Ca$_5$Ir$_3$O$_{12}$ (space group #189), neutral vacant O site, O-rich limit; ML-r²SCAN; change of net moment: 0.04 μB
MnPd$_8$ (space group #139), neutral vacant Mn site, Mn-rich limit; ML-r²SCAN; change of net moment: -4.97 μB
LaYAl2O6 (space group Pmc21), neutral La vacancy, La-rich; ML-r²SCAN; change of net moment: 1.48 μB
Co$_{21}$Zn$_6$Zr$_2$ (space group #225), neutral vacant Zr site, Zr-rich limit; ML-r²SCAN; change of net moment: 2.74 μB
Al$_2$GeS (space group #122), neutral vacant S site, S-rich limit; ML-r²SCAN+rVV10; change of net moment: 0.01 μB
calciotantite (CaO$_{11}$Ta$_4$), neutral vacant O site, O-rich limit; ML-r²SCAN; change of net moment: 0.00 μB
B$_6$BiCoSe$_{18}$Sr$_6$ (space group #148), neutral vacant Se site, Se-rich limit; ML-r²SCAN; change of net moment: 0.04 μB
Co2O3 (space group Ia-3), neutral Co vacancy, Co-rich; ML-r²SCAN+U; change of net moment: 2.01 μB